Q: What does ML-r2SCAN meta-GGA give for Ac3 Cu1 S7 Si1 in No. 173?
A: The hole mass is 1.9 m0.

Task: estimate the ML-r2SCAN, averaged at 300 K, over all directions result for Ac2 H1 Li1 S3 in No. 53.
Answer: direction-averaged hole mass 1.2 m0

Q: What does ML-r2SCAN+rVV10 give for Cs2 Na1 Pa1 Se4 in No. 10?
A: The hole mass is 1.4 m0.

Q: What does ML-HSE06 with spin-orbit coupling where it matters, averaged at 300 K, over all directions give for Li8CeSe6 in R-3?
A: The HSE06 mean hole effective mass mh* is 1.7 m0.

Task: estimate the ML-r2SCAN+rVV10 result for Cl4 Fr5 I1 in No. 139.
Answer: hole mass 2.8 m0

Q: What does ML-r2SCAN+rVV10 give for Cu1 In1 S4 Sn2 in No. 4?
A: The hole mass is 0.8 m0.

Q: What does ML-r2SCAN+U give for Mn2O3(OH) in Pmc21?
A: The hole mass is 4 m0.

Task: estimate the ML-r2SCAN meta-GGA result for Cd1 F8 K2 Zr1 in No. 113.
Answer: hole mass 10 m0

Q: What does ML-r2SCAN+rVV10 give for Ag1 Cs1 Mo1 S4 in No. 82?
A: The hole mass is 1.8 m0.

Task: estimate the ML-r2SCAN meta-GGA result for In1 O6 Sr2 Ta1 in No. 12.
Answer: hole mass 2.3 m0

Q: What does ML-r2SCAN meta-GGA give for B6 Ho1 O18 Sc1 Sr6 in No. 148?
A: The hole mass is 12 m0.

Task: estimate the ML-r2SCAN meta-GGA result for Be1 Gd2 O5 Sr1 in No. 62.
Answer: hole mass 2.4 m0

Task: estimate the ML-r2SCAN+rVV10 result for C₁₄H₁₄N₄Fe₃ in No. 2.
Answer: hole mass 21 m0

Task: estimate the ML-r2SCAN+U result for Fe2 Hf1 O5 in No. 36.
Answer: hole mass 3 m0

Task: estimate the ML-r2SCAN meta-GGA result for CaTiZn4RuO9 in R-3c.
Answer: hole mass 4 m0

Task: estimate the ML-r2SCAN+rVV10 result for S36H34N2LaO6 in P-1.
Answer: hole mass 17 m0

Task: estimate the ML-r2SCAN+rVV10 result for As1 Cs1 K1 P1 Zn2 in No. 14.
Answer: hole mass 0.5 m0

Task: estimate the ML-r2SCAN meta-GGA result for Li1 Np1 O5 Sr1 in No. 15.
Answer: hole mass 2.7 m0

Task: estimate the ML-r2SCAN+rVV10 result for Cl2PtBr8 in C2/m.
Answer: hole mass 2.6 m0

Q: What does ML-r2SCAN+rVV10 give for Cr1 Hf1 O10 V2 in No. 115?
A: The hole mass is 3.0 m0.

Task: estimate the ML-r2SCAN+U result for Co6 O24 Se1 V3 in No. 1.
Answer: hole mass 17 m0

Q: What does ML-r2SCAN+rVV10 give for Al2 Cl8 In1 Rb1 in No. 1?
A: The hole mass is 6 m0.

Task: estimate the ML-r2SCAN meta-GGA result for Tb2(SeO3)3 in P-1.
Answer: hole mass 5 m0

Q: What does ML-r2SCAN meta-GGA give for Ba2 Cu1 H6 in No. 64?
A: The hole mass is 1.0 m0.

Task: estimate the ML-r2SCAN+rVV10 result for C₃H₇N₉O in No. 6.
Answer: hole mass 9 m0

Q: What does ML-r2SCAN meta-GGA give for As4 Cs3 Mg24 Na3 Sb2 Te18 in No. 164?
A: The hole mass is 1.0 m0.

Task: estimate the ML-r2SCAN+rVV10 result for Pb1 Rb2 Te4 U1 in No. 10.
Answer: hole mass 1.3 m0

Task: estimate the ML-r2SCAN+rVV10 result for Cl2 Na1 in No. 52.
Answer: hole mass 4 m0

Task: estimate the ML-r2SCAN meta-GGA result for Cs1 F6 Sc1 Zn1 in No. 74.
Answer: hole mass 2.4 m0

Task: estimate the ML-r2SCAN+rVV10 result for As4 Li7 V1 in No. 15.
Answer: hole mass 0.8 m0

Q: What does ML-r2SCAN meta-GGA give for Mn1 O6 Pd2 in No. 127?
A: The hole mass is 4 m0.

Task: estimate the ML-r2SCAN meta-GGA result for Br4 Mg1 Zn1 in No. 63.
Answer: hole mass 1.8 m0